Crystal; Space group; System; Theory; Remark; Result
Dy3MnAlS7; P63, No. 173; -; ML-r²SCAN and HSE06; -; high-frequency dielectric constant 6.26
TaPa3V4S20; Pm, No. 6; -; ML-r2SCAN; -; effective hole mass 2.45 mₑ
interface of Hg0.5625Zn0.4375S0.9375Te0.0625 with Al0.5Ga0.5As0.25Sb0.75, pseudomorphic on GaAs(001); -; -; ML-HSE06 + spin-orbit coupling; this method failed a lab check; ΔEc (second layer relative to the first layer) 0.94 eV
CaCd2Br6; C2/m, No. 12; -; ML-HSE06; -; estimated band-gap energy 4.26 eV
CdTc on amorphous HfO2 with 7 O/nm² between them; -; -; ML-r2SCAN; a learned potential made the glass; work per unit area to separate the interface without relaxation 2.57 J/m²
Ca4LuOCl4(001); C2/m, No. 12; -; ML-PBEsol; -; vacuum work function 3.04 eV
Li6Mg2O; Fm-3m, No. 225; -; ML-r2SCAN; -; elastic shear modulus 11.7 GPa
CaSr3Ti4O12; P4/mmm; -; ML-HSE06; -; high-frequency dielectric constant 5.10
Li2Al4Sn3O10; P-3; -; ML-PBEsol; -; high-frequency dielectric constant 3.70
TbTa9BN6; P4/mmm, No. 123; -; ML-r2SCAN; -; room-temperature resistivity 38.4 μΩ-cm
KHg(NO3)Br2; P63/mmc; -; ML-DD-r²SCANH with spin-orbit coupling; -; estimated band-gap energy 6.18 eV
SrAu3P2; C2/m, No. 12; V_{Sr}^{0} center, Sr-rich; ML-r2SCAN; -; ΔEf 3.79 eV
RbZnNpS3; Cmcm, No. 63; H_{i} center; ML-r²SCAN+rVV10 with HSE06 band edges; further charges may be stable; trap level Et − Ev (+1/0) 0.97 eV
amorphous Zn84Te16 oxide; -; -; ML-r²SCAN+rVV10; a learned potential made the glass; formation energy per atom -1.53 eV per atom
LiMn2Zn2Fe5O12; I-42m, No. 121; -; ML-r²SCAN+U+rVV10; -; average linear thermal expansion coefficient at 300 K 6.0 ppm/°C
Sc2RhGa2; C2/m; -; ML-r2SCAN; -; elastic shear modulus 38.4 GPa
VH2(111)/Ge2Sb2Te5(0001); -; -; ML-r²SCAN+rVV10 with HSE06 band edges; this method failed a lab check; n-type SBH -0.04 eV
TaPt2; Immm, No. 71; V_{Pt}^{0} center, Pt-rich; ML-r2SCAN; -; ΔEf 2.39 eV
Rb2SrUTe4; P2/m, No. 10; -; ML-r²SCAN+rVV10; -; electron effective mass 4.1 mₑ
Si0.65Lu0.28Ti0.07O0.744N0.744 glass; -; -; ML-r²SCAN with HSE06's shift; "a learned potential made the glass; this method failed a lab check"; estimated Tauc gap 3.60 eV
HgAs2O6; P-31m, No. 162; -; ML-r2SCAN; -; ε(0) 12.6
HgScAl2As3S; R3m, No. 160; -; ML-DD-r²SCANH with spin-orbit coupling; -; estimated band-gap energy 1.66 eV
Re2Mn4Fe8As4Sb5; Cmmm, No. 65; -; ML-r2SCAN; -; bulk modulus B0 82 GPa
La3Ce4YPa4O24; Imm2, No. 44; -; ML-r2SCAN; -; bulk modulus B0 187 GPa
LaCoRuGe2; I-4m2, No. 119; -; ML-r2SCAN; -; Drude plasma energy ħΩ_p 3.53 eV
NaScTi2O6; R-3, No. 148; -; ML-PBE0; without LO-TO splitting; ω_max(Γ) 725 cm⁻¹
interface of AlSb0.3125As0.6875 with In0.0625Al0.5625Ga0.375Sb, pseudomorphic on InP(001); -; -; ML-HSE06 + spin-orbit coupling; this method failed a lab check; ΔEc (second layer relative to the first layer) 0.17 eV
Ta2TiMoWC4; Cmm2, No. 35; -; ML-r2SCAN; -; formation enthalpy -0.55 eV per atom
Mg6Nb6CoNi2O24; C2/c; -; ML-r²SCAN+U; -; elastic shear modulus 74 GPa
Ti2Pt; Fd-3m, No. 227; -; ML-r²SCAN, quasi-harmonic to first order; -; αV/3 at 300 K (r2SCAN) 7.2 ppm/°C
SrMgZnN2; C2/m, No. 12; -; ML-HSE06; -; estimated band-gap energy 2.05 eV
In0.875Ga0.125P/InP0.75Sb0.25 on GaAs0.375Sb0.625(110); -; -; ML-HSE06 + spin-orbit coupling; this method failed a lab check; ΔEc (second layer relative to the first layer) 0.07 eV